Estimates from a network trained on simulations for materials that may not exist (not calculations):

With ML-r2SCAN meta-GGA, we obtain for Sc$_2$PdGa in Pmn2$_1$ a G-modulus of 37.1 GPa.
Calculations on U$_2$Ru$_3$P in R$\bar{3}$m with ML-r2SCAN meta-GGA (remark: without LO-TO splitting) yield a maximum zone-center phonon frequency (no LO-TO splitting) of 317 cm^-1.
With ML-r2SCAN meta-GGA, we obtain for BeSr$_2$Br$_6$ in Immm an electron band mass of 0.41 m₀.
With ML-r2SCAN and HSE06, we obtain for Ba3IrO6 in R-3 a clamped-ion dielectric permittivity ε(∞) of 4.41.
With ML-r2SCAN meta-GGA, we obtain for a BaMg$_5$Si$_2$(103) slab in Immm a vacuum work function of 3.50 eV.
Calculations on InHfSbS$_5$ in Pnma with ML-r2SCAN and r2SCAN+rVV10 yield a clamped-ion dielectric permittivity ε(∞) of 8.00.
Calculations on the interface between Ir(001) and fluorite-structured BaF$_2$(111) with ML-r2SCAN+rVV10 with HSE06 band edges yield an electron Schottky barrier of 4.16 eV.
With ML-r2SCAN+rVV10, we obtain for a-Ti$_{0.74}$Ca$_{0.21}$Al$_{0.05}$O$_{1.765}$ (remark: a learned potential made the glass) an E-modulus of 110 GPa.
With ML-HSE06 + SOC, we obtain for the interface of In$_{0.25}$Ga$_{0.75}$As$_{0.125}$P$_{0.875}$ with In$_{0.6875}$Al$_{0.3125}$As$_{0.6875}$P$_{0.3125}$ on a (001) GaP substrate (remark: this method failed a lab check) a CBM of In$_{0.6875}$Al$_{0.3125}$As$_{0.6875}$P$_{0.3125}$ relative to In$_{0.25}$Ga$_{0.75}$As$_{0.125}$P$_{0.875}$ of -0.41 eV.
Calculations on ScMgSb$_2$ in P$\bar{3}$m1 with ML-r2SCAN meta-GGA yield an estimated band gap E$_g$ of 0.00 eV.
Calculations on VZn15 in P-6m2 with ML-r2SCAN meta-GGA yield a G-modulus of 40.8 GPa.
Calculations on an In$_3$Ir electrode on a-SiO$_2$ with ML-r2SCAN meta-GGA (remark: a learned potential made the glass) yield an unrelaxed W$_{sep}$ of 0.10 J m⁻².
Calculations on amorphous W64Ti18Ta18 with ML-r2SCAN meta-GGA (remark: a learned potential made the glass) yield an energy of formation from the elements of 0.28 eV/atom.
With ML-r2SCAN+rVV10, we obtain for a-Hf$_{0.84}$Ta$_{0.12}$Si$_{0.04}$O$_{2.06}$ (remark: a learned potential made the glass) an E-modulus of 141 GPa.
Calculations on Li$_2$TaNbO$_4$ in P$\bar{6}$m2 with ML-r2SCAN meta-GGA yield an enthalpy of formation of -2.60 eV/atom.
Calculations on C$_8$H$_8$Cl$_2$ZnBr$_4$O$_8$ in C2/c with ML-r2SCAN+rVV10 yield a bulk modulus K of 16.5 GPa.
With ML-r2SCAN+U, we obtain for Sc$_2$VMoO$_6$ in R3 an effective mass (holes) of 13.3 m₀.
Calculations on Nb$_{0.59}$Cu$_{0.41}$ amorphous alloy with ML-r2SCAN meta-GGA (remark: a learned potential made the glass; the modulus is about 15% above a fully relaxed glass's) yield an E-modulus of 110 GPa.
Calculations on a-Ga$_{0.11}$Si$_{0.19}$Te$_{0.1}$S$_{0.6}$ with an ML model of a learned potential yield a mass density of 2.48 g/cc.
Calculations on BiNiGe$_3$ in Pm$\bar{3}$ with ML-r2SCAN meta-GGA yield an electrical resistivity at 300 K of 32.8 μΩ·cm.
With ML-r2SCAN+D4, we obtain for Cd$_4$Bi$_2$Te$_5$Se$_2$ in Cc an estimated band gap E$_g$ of 1.05 eV.
Calculations on ordered SrSe$_{0.75}$S$_{0.25}$ in P2/c with ML-r2SCAN meta-GGA yield an electron band mass of 0.40 m₀.
Calculations on a dilute Ti dopant in Zn in Im$\bar{3}$m with ML-r2SCAN meta-GGA yield an enthalpy of solution from the pure element of -0.37 eV.
Calculations on a SbY electrode on a-SiO$_2$ with ML-r2SCAN meta-GGA (remark: a learned potential made the glass; this method failed a lab check) yield an effective work function of the metal on the dielectric of 3.41 eV.